| Crystal | Space group | Case | Method | Remark | Result |
|---|---|---|---|---|---|
| TiAl₂Ga | Fm3̄m | (110) facet | ML-r²SCAN | - | surface energy per unit area 1.08 J/m2 |
| Cd4Hg9Te16Se3 | P1 | Cd on Hg's site, in the growth that favours it most | ML-r2SCAN+rVV10 with HSE06 band edges | further charges may be stable | E_form (EF at midgap) -0.05 eV |
| MgAlTiTaN₄ | Pmma | (012) facet | ML-r²SCAN | - | work function 3.30 eV |
| YNi2IrB | P4/mmm | - | ML-r²SCAN | - | G 55 GPa |
| SbScS₂ | P2₁/m | (100) facet | ML-r²SCAN | - | work function 4.71 eV |
| Rb₆Sr₄Cd₃Br₈Cl₁₂ | C2/c | (001) facet, from the bulk band edges | ML-HSE | - | IP 7.40 eV |
| SrₓPb₁₋ₓTiO₃ (x = 0.5)/KₓAg₁₋ₓTaO₃ (x = 0.5) interface grown on PrScO₃(001) | - | - | an ML model of a dielectric-dependent hybrid+SOC | this method failed a lab check | band offset CBM(K₀.₅Ag₀.₅TaO₃) − CBM(Sr₀.₅Pb₀.₅TiO₃) 0.17 eV |
| MgIn on 3C-SiC(110) | - | - | ML-r2SCAN with HSE06 band edges | this method failed a lab check | electron Schottky barrier 0.72 eV |
| Cd2GeSe4 | Pnma | Se on Ge's site | ML-HSE | further charges may be stable | (+1/0) charge transition level above the VBM 0.53 eV |
| Nb₂O₅-TeO₂-Ta₂O₅-TiO₂ glass (23.6 mol% TiO₂, 20.1 mol% Nb₂O₅ and 18.8 mol% Ta₂O₅, balance TeO₂) | - | - | ML-r²SCAN | a learned potential made the glass | static relative permittivity 23.1 |
| Nb11S16 | P-4m2 | - | ML-r2SCAN+rVV10 | - | predicted Eg 0.00 eV |
| CdIn2SnP4 | I-4 | - | ML-r2SCAN+rVV10 | - | hole effective mass mp* 0.47 mₑ |
| Li₇AmMgO₇ | Pnma | (100) facet | ML-r²SCAN | - | IP 3.83 eV |
| KRb₂Na₂TlF₆ | P1 | - | ML-r2SCAN+rVV10 | - | hole effective mass mp* 3.7 mₑ |
| Y₂Mo₄O₁₅ | P2₁/c | fluorine substitutional on oxygen | ML-HSE | further charges may be stable | (+1/0) charge transition level above the VBM 3.90 eV |
| AlₓGa₁₋ₓN (x = 0.0625)/Mg₀.₂₅Cd₀.₂₅Zn₀.₅O interface grown on GaN(0001) | - | - | ML-HSE06+SOC | this method failed a lab check | band offset VBM(Al₀.₀₆₂₅Ga₀.₉₃₇₅N) − VBM(Mg₀.₂₅Cd₀.₂₅Zn₀.₅O) 0.00 eV |